{"compound": "ThFe2B2", "space_group": "I4/mmm", "method": "ML-r²SCAN", "bulk modulus K [GPa]": 145}
{"compound": "Ti5MoB4C2P2", "space_group": "R-3m", "method": "ML-r²SCAN", "bulk modulus K [GPa]": 237}